| compound | space group | system | theory | tensile surface stress τ averaged over in-plane directions [N/m] |
|---|---|---|---|---|
| Ti3Rh2Si3 | Cmcm | (150) surface | ML-r2SCAN | 1.67 |
| CaMg2WN4 | Pmn21 | (110) surface | ML-r2SCAN | 0.00 |